Ga₅Zn₄Al (P3̄m1) by ML-r2SCAN -> universal anisotropy index 2.34
CsLi₆TaO₆ (R3̄m) by ML-r2SCAN shifted to the HSE06 gap -> refractive index at 589 nm (across c) 1.85
Ag(111) bonded to VSi₂(0001) by ML-r2SCAN+rVV10 -> spacing 2.32 Å
KGd₃O₂NI₃ (Fmmm) by ML-r2SCAN+rVV10 -> distance to the next valence band of its spin 0.098 eV
Ba₂Mg₃Fe₄ (C2/m) by ML-r2SCAN -> estimated band gap with spin-orbit coupling 0.00 eV
LaNi₆Zn₆ (Immm) by ML-r2SCAN -> transverse sound speed 2.40 km/s
YSnZn₄ (P4̄n2) by ML-r2SCAN -> rms Fermi velocity 7.33 ×10⁵ m/s
K2LaBi3Sb2O12 (R3) by ML-r2SCAN -> Young's modulus 102 GPa
amorphous Al47Hf43Ta10 oxide by ML-r2SCAN+rVV10 (remark: a learned potential made the glass) -> mean bond length 1.977 Å
YF₃ (yttrium trifluoride) (R3̄c), for T = 300 K by ML-r2SCAN -> lattice thermal conductivity 2.04 W/(m K)
CaMg₃Au₄ (Pnma) by ML-r2SCAN -> interband ε2 (0.75 eV) 66
Mg₂Cu₄Pd₁₈Au₉ (C2/m) by ML-r2SCAN -> hydrostatic bulk modulus 165 GPa
BaNiZnGa₂ (Pmc2₁) by ML-r2SCAN -> interband ε2 (1 eV) 32.3
Re(0001) (P6₃/mmc)/NaLuS₂(0001) (R3̄m) by ML-r2SCAN+rVV10 with HSE06 band edges (remark: this method failed a lab check) -> hole barrier 0.36 eV
LaCaZn₂Bi₄ (I4mm) by ML-r2SCAN+rVV10 -> interband ε2 (0.75 eV) 20.0
V6Co3Si26Ru3 (P4/mmm) by ML-r2SCAN -> lowest plasma frequency 1.36 eV